These calculated values have been blurred a little, so none is exact

The P_N substitutional defect and the Ga vacancy side by side in hexagonal GaN was studied in approximate HSE06 (remark: P_N–v_Ga(0) can rearrange into a lower defect; P_N–v_Ga can rearrange into a lower defect), where its energy lowering upon pairing, P_N(0) + v_Ga(0) → P_N–v_Ga(0) equals 2.42 eV.
Within approximate HSE06, a Li_Zn substitution paired with a Se vacancy in zinc-blende ZnSe is found to have a binding energy evaluated at the conduction band's bottom of 0.5 eV.
The In_Ga-Si_Ga complex in zinc-blende GaAs was studied in approximate HSE06, where its defect-pair binding energy for In_Ga(0) + Si_Ga(+1) → In_Ga–Si_Ga(+1) equals -0.09 eV.
In at a site normally held by Sn with the Sb-on-Sn substitution as its nearest neighbour in rutile SnO2 (space group P42/mnm) was studied in approximate HSE06, where its binding energy (positive if they attract) (between neutral defects) equals 2.58 eV.